Surrogate-model predictions

Task: estimate the surrogate HSE06 result for the Re_Zn–V_Zn complex [0] in ZnO (wurtzite).
Answer: migration enthalpy 1.9 eV

Task: estimate the ML-predicted r2SCAN result for H(i) in the -1 charge state in GaN [P63mc] (wurtzite).
Answer: long-range migration barrier 1.66 eV

Task: estimate the ML-r2SCAN result for Cu substituting In and migrating via a In vacancy [-5] in InP (zinc-blende).
Answer: rate-limiting migration barrier 1.8 eV

Q: What does ML-estimated r2SCAN give for Cr_int with charge +1 in Al2O3 (θ-phase)?
A: The migration barrier is 0.43 eV.

Task: estimate the ML-predicted HSE06 result for Ru migration by the vacancy mechanism in SiC [F-43m] (3C, on Si's site, paired with a vacancy of Si, charge +2).
Answer: rate-limiting migration barrier 6.48 eV

Task: estimate the ML-estimated r2SCAN result for substitutional Mg on the Ti sublattice diffusing with a Ti vacancy in rock-salt TiC.
Answer: hopping barrier for long-range diffusion 5.06 eV

Task: estimate the ML-estimated r2SCAN result for Sc on interstitial sites in the +3 charge state in In0.5Ga0.5As, with In and Ga in alternate (001) planes (the real alloy is mostly random).
Answer: long-range migration barrier 1.22 eV

Task: estimate the surrogate HSE06 result for the 0 state of Co in interstitial configuration in BN [P63/mmc] (hexagonal).
Answer: migration barrier 0.13 eV

Task: estimate the ML-r2SCAN result for Br on F moving with a neighbouring V_F with charge -1 in orthorhombic YF3.
Answer: migration energy 2.29 eV

Q: What does ML-r2SCAN give for the interstitial Cu atom carrying total charge 0 in LaAlO3 (rhombohedral)?
A: The activation energy for migration is 1.25 eV.

Task: estimate the ML-predicted r2SCAN result for molybdenum migration by the vacancy mechanism in TiN [Fm-3m] (rock-salt, on N's site, paired with a vacancy of N).
Answer: kinetic barrier to long-range diffusion 3.74 eV

Q: What does ML-estimated r2SCAN give for Ru migration by the interstitial mechanism in LiTaO3 [R3c] (rhombohedral, charge +1)?
A: The migration enthalpy is 1.54 eV.